ML estimates for known or invented materials

Calculations on K3 Na1 O8 Te2 (space group C2/c) with ML-r²SCAN yield a phonon free energy Fph(298 K) of 11 meV atom⁻¹.
Calculations on AcScO3 (space group P21/c) with ML-r²SCAN yield a phonon free energy Fph(298 K) of 22 meV atom⁻¹.
With ML-r²SCAN, we obtain for Cd1 Cu3 Ge1 P10 Sb1 Si6 (space group Cc) a phonon free energy Fph(298 K) of 13 meV atom⁻¹.
With ML-r2SCAN+rVV10, we obtain for Bi10 Ca3 Mg2 Sr3 (space group Ima2) a phonon free energy Fph(298 K) of -70 meV atom⁻¹.
Calculations on YTi (space group Pnma) with ML-r²SCAN yield a phonon free energy Fph(298 K) of -34 meV atom⁻¹.
With ML-r²SCAN, we obtain for Al23 Ta4 (space group P63/mmc) a phonon free energy Fph(298 K) of 7 meV atom⁻¹.
Calculations on Mg3 Ni20 P6 (space group Fm-3m) with ML-r²SCAN yield a phonon free energy Fph(298 K) of 4 meV atom⁻¹.
With ML-r²SCAN, we obtain for Rb1 S4 Si1 Yb1 (space group P21) a phonon free energy Fph(298 K) of -15 meV atom⁻¹.
With ML-r²SCAN, we obtain for O9 Tm1 V3 (space group C2/c) a phonon free energy Fph(298 K) of 42 meV atom⁻¹.
With ML-r²SCAN, we obtain for MgTi3Te3CO15 (space group P21/m) a phonon free energy Fph(298 K) of 52 meV atom⁻¹.
Calculations on Ce1 Cr1 F6 (space group P312) with ML-r2SCAN+U yield a phonon free energy Fph(298 K) of 13 meV atom⁻¹.
Calculations on F8 In1 La1 Ni1 (space group C2/m) with ML-r²SCAN yield a phonon free energy Fph(298 K) of 5 meV atom⁻¹.
Calculations on Bi3 In1 O12 S2 (space group C2/c) with ML-r²SCAN yield a phonon free energy Fph(298 K) of 42 meV atom⁻¹.
With ML-r²SCAN, we obtain for Ho2 Mo1 Na1 Y6 (space group P21/c) a phonon free energy Fph(298 K) of -54 meV atom⁻¹.
With ML-r²SCAN, we obtain for SrY2ZrO6 (space group R3) a phonon free energy Fph(298 K) of 29 meV atom⁻¹.
Calculations on P2 Se8 Zn3 (space group Pmn21) with ML-r²SCAN yield a phonon free energy Fph(298 K) of -26 meV atom⁻¹.
With ML-r²SCAN, we obtain for Ge2 O6 Ti1 (space group P42/mnm) a phonon free energy Fph(298 K) of 62 meV atom⁻¹.
With ML-r2SCAN+rVV10, we obtain for Ag2 Ga2 I11 Tl1 (space group I-42d) a phonon free energy Fph(298 K) of -89 meV atom⁻¹.
Calculations on Al23 V4 (space group P63/mmc) with ML-r²SCAN yield a phonon free energy Fph(298 K) of 15 meV atom⁻¹.
Calculations on Ba13 Ca1 Ge1 P6 Sb4 (space group P-4n2) with ML-r2SCAN+rVV10 yield a phonon free energy Fph(298 K) of -59 meV atom⁻¹.
With ML-r2SCAN+rVV10, we obtain for C7H6N2Cl (space group Imm2) a phonon free energy Fph(298 K) of 185 meV atom⁻¹.
Calculations on Ag1 F6 Ga1 Zn1 (space group P1) with ML-r²SCAN yield a phonon free energy Fph(298 K) of 4 meV atom⁻¹.
With ML-r²SCAN, we obtain for Os2SbP7 (space group P1) a phonon free energy Fph(298 K) of 24 meV atom⁻¹.
With ML-r²SCAN, we obtain for P4 Rh3 Ru3 Sn12 Sr3 (space group I4/mcm) a phonon free energy Fph(298 K) of -34 meV atom⁻¹.